Output of a DFT surrogate (not calculations)

Formula  Symmetry  Theory  Remark  Highest zone-center phonon [cm-1]
Mg2GaSbN4  P42/m  ML-r²SCAN+rVV10  without LO-TO splitting  770